platinum diselenide monolayer/1T-TaSe2 | ML-r2SCAN+rVV10 | ideal work of separation (unrelaxed) 0.3 J m⁻²
tetragonal Cd2 Cu1 In1 S4 (space group I-42m), (001) facet, from the bulk band edges | ML-HSE06 | ionisation energy 5.4 eV
beta-NaFeO2-type magnesium tin nitride, B atom occupying a Sn lattice site | an ML model of the study of a defect (r2SCAN+rVV10, against HSE06's band edges, with one trapped carrier's self-interaction removed) (remark: further charges may be stable) | ΔH_f of the defect at E_F = E_VBM + E_g/2 in its most favorable growth limit 2.9 eV
a-Si61C4N7H28 (ρ = 2.205 g/cm³) | ML-r2SCAN+rVV10 (remark: a learned potential made the glass) | E_form 0.1 eV/atom